Surrogate-model predictions

compound; functional; remark; work per unit area to separate the interface into two free surfaces [J m-2]
P6/mmm MgB2(10-10) on Cmcm TaB(111); estimated r2SCAN+rVV10; -; 4.73
hexagonal LiPd(0001) on top of W(110) (Im-3m); estimated r2SCAN+rVV10; -; 3.99
orthorhombic ZrPtGe(001) on top of orthorhombic AgCd2GaS4(010); estimated r2SCAN+rVV10; this method failed a lab check: work of separation; 1.63
tetragonal Zr2Ni(110) on top of orthorhombic Zr3AlN(021); estimated r2SCAN+rVV10; -; 3.52
tetragonal MoO2(101) on top of hexagonal Ta2GaC(0001); estimated r2SCAN+rVV10; -; 3.84
hexagonal MoSe2(0001) on top of hexagonal GaN(0001)B; estimated r2SCAN+rVV10; -; 0.42
hexagonal CuI(10-10) on top of cubic MgS(100); estimated r2SCAN+rVV10; -; 0.38
Cmcm NiB(110) on Fm-3m Al(100); estimated r2SCAN+rVV10; -; 3.22